compound; space group; case; functional; remark; result
K2SnUSe4; No. 10; -; ML-r2SCAN+rVV10; -; mean electron effective mass 6.9 m_e
RuU2O6; No. 150; -; ML-HSE06; -; estimated band gap 1.84 eV
a-ZnO-In2O3-MgO (19 mol% In2O3 and 8.3 mol% MgO, balance ZnO); -; -; ML-r2SCAN+rVV10; a learned potential made the glass; density 5.94 g/cm³
MgBi2S5; No. 63; -; ML-r2SCAN+U, with HSE06's ε∞; -; static dielectric constant 29.2
Sr2ZnRuO6; Fm-3m; -; ML-r2SCAN+U; -; estimated band gap 0.00 eV
NiO(100) (Fm-3m)/Th2N2Te(103) (I4/mmm) junction; -; -; ML-r2SCAN+rVV10; this method failed a lab check; work of separation 1.27 J/m²
Na2Cd2O5; No. 166; -; ML-r2SCAN; -; estimated band gap 0.73 eV
bcc Mo; -; dilute Co dopant; ML-r2SCAN; -; heat of solution from its element 0.89 eV
a-B2O3-SiO2 (37.4 mol% SiO2, balance B2O3); -; -; ML-r2SCAN+rVV10; a learned potential made the glass; formation energy -2.64 eV/atom
ScNi2 on InP(001); -; -; ML-r2SCAN; -; interface energy -0.32 J/m²
Si1−xGex (x = 0.5)–Si1−xGex (x = 0.40625) heterointerface, strained to Ge (110); -; -; ML-HSE06+SOC; this method failed a lab check; electron barrier from the first layer into the second -0.07 eV
Ba2Al2Si2O8Te (01-12); No. 148; -; ML-r2SCAN; -; ionization energy 4.82 eV
Be3SiSn2As4P2; No. 14; -; ML-r2SCAN; -; mean lattice thermal conductivity with one isotope of each element at 300 K by the Boltzmann equation in r2SCAN 23.1 W/(m K)
Li2CuPS4; No. 82; -; ML-PBEsol; -; shear modulus 19.7 GPa
NbFeTe6 (10-14); No. 160; -; ML-r2SCAN+D4; -; work function 4.76 eV
a-ZrO2 with a Hf3Lu overlayer; -; -; ML-r2SCAN; "a learned potential made the glass; this method failed a lab check"; effective work function 3.63 eV
BiGaTi2S6; P21/m; -; ML-HSE06; -; estimated band gap 1.23 eV
Na3LiBe2F8; No. 12; -; ML-r2SCAN; -; mean electron effective mass 0.65 m_e
ZnNi2SbPd2; No. 1; -; ML-HSE06; -; estimated band gap 0.00 eV
YGa in contact with AlN(10-10); -; -; ML-r2SCAN with HSE06 band edges; this method failed a lab check; electron barrier 2.43 eV
PbGeO3–BaSnO3 heterointerface, strained to LSAT (001); -; -; an ML model of a dielectric-dependent hybrid+SOC; this method failed a lab check; electron barrier from the first layer into the second 1.55 eV
Zr5PSb3; No. 193; -; ML-r2SCAN; -; phonon-limited resistivity at 300 K 87 μΩ cm
BaSb2SiS6; No. 1; -; ML-r2SCAN; -; static dielectric constant 18.7
CuAu(101) on LiNbO3(11−20) (lithium niobate type); -; -; ML-r2SCAN+rVV10 with HSE06 band edges; -; electron barrier 0.98 eV